Machine-learning estimates, not calculations

- monoclinic HfO2 in P21/c, Nb on Hf's site next to P on Hf's site: surrogate DFT-HSE06 pair binding energy for Nb_Hf^- + P_Hf^- ⇌ (Nb_Hf–P_Hf)^2- (positive if bound) 0.05 eV
- gallium nitride, W_Ga-Cu_i pair: estimated DFT-HSE06 pair binding energy for W_Ga^3+ + Cu_i^+ ⇌ (W_Ga–Cu_i)^4+ (positive if bound) -1.07 eV